We note that BaNiSi2O6 has an ML-estimated refractive index n of 1.7.